Machine-learning estimates for real and hypothetical materials (not simulated directly).

| crystal | symmetry | case | method | remark | result |
|---|---|---|---|---|---|
| body-centered tetragonal indium | - | dilute solid solution of vanadium | ML-DFT-r2SCAN | - | heat of solution from its element 0.8 eV |
| KLiCaO$_2$ | C2/m | - | ML-r2SCAN+rVV10 | - | electron effective mass 0.5 electron masses |
| LiScMo$_2$O$_8$ | P$\bar{1}$ | - | ML-DFT-HSE06 | - | estimated band gap 4.7 eV |
| AgZnInSe$_3$ | Cm | $\mathrm{Se_{In}}$ center, in the growth limit that most favours this defect | ML-r2SCAN with HSE06 band edges | further charges may be stable | formation energy with Fermi level in mid gap 1.6 eV |
| SrYHf2N4 | Imma | - | ML-DFT-r2SCAN | - | bulk modulus 193 GPa |
| VPd$_3$ on β-Ga$_2$O$_3$ (001) | - | - | ML-r2SCAN with HSE06 band edges | this method failed a lab check | electron barrier 0.5 eV |
| TiZn2 on AlGaN2(000-1) | - | - | ML-r2SCAN with HSE06 band edges | this method failed a lab check | electron barrier 1.7 eV |
| SrMgAl$_4$O$_8$ | P2$_1$/m | - | ML-DFT-HSE06 | without LO-TO splitting | highest zone-center phonon 931 cm⁻¹ |
| Ca$_2$As$_2$Se$_6$ | P2$_1$/c | neutral $\mathrm{Va_{As}}$ center, As-rich | ML-DFT-r2SCAN | - | formation energy 1.9 eV |
| h-BN monolayer/Sb (0001) interface | - | - | ML-r2SCAN+rVV10 with HSE06 band edges | this method failed a lab check | electron barrier 3.1 eV |
| BaPd$_2$Ag | R$\bar{3}$m | - | ML-DFT-r2SCAN | - | shear modulus 26 GPa |
| film of CdSnP$_2$ (110) [I$\bar{4}$2d] on KTbS$_2$ (10$\bar{1}$4) [R$\bar{3}$m] | - | - | ML-r2SCAN+rVV10 with HSE06 band edges | 4f levels left out | valence offset (film less substrate) 1.1 eV |
| LaZn3P3 | P63/m | - | ML-DFT-r2SCAN | - | static dielectric constant 22 |
| VSbSe$_4$ | P$\bar{1}$ | - | ML-DFT-r2SCAN | - | electronic permittivity by r2SCAN 12 |
| PFeSn | P$\bar{6}$2m | - | ML-PBEsol + spin-orbit coupling | - | phonon-limited resistivity at 300 K 67 μΩ cm |
| SrUTiO$_6$ | C2 | - | ML-DFT-r2SCAN | - | hole mass 4 m_e |
| Cs$_2$SnNpSe$_4$ | P1 | - | ML-DFT-HSE06 | - | estimated band gap 1.3 eV |
| bixbyite-type bismuth oxide | - | migration of the oxygen vacancy, ion charge: -2, path: the easiest | ML-r2SCAN on a learned potential's paths | - | migration barrier 0.7 eV |
| film of CuBr (100) [F$\bar{4}$3m] on BaZnO$_2$ (01$\bar{1}$2) [P3$_1$21] | - | - | ML-r2SCAN+rVV10 with HSE06 band edges | - | valence offset (film less substrate) 1.4 eV |
| TiU3Ag4 | P4/mmm | - | ML-DFT-r2SCAN | - | estimated band gap 0.0 eV |
| Sr$_8$Ca$_{18}$HgO$_{27}$ | R$\bar{3}$m | - | ML-DFT-r2SCAN | - | hole mass 2.7 m_e |
| ZnCr$_2$ZrSe$_6$ | Pmma | - | ML-r2SCAN+rVV10 | - | formation energy -1.0 eV per atom |
| Sc$_2$V$_4$O$_9$ | P$\bar{3}$c1 | - | ML-DFT-r2SCAN | - | hole mass 10 m_e |
| amorphous lutetium indium gallium oxide (Lu$_{0.49}$In$_{0.26}$Ga$_{0.25}$O$_{1.5}$) | - | - | ML-r2SCAN+rVV10 | a learned potential made the glass | density 7.8 g/cm³ |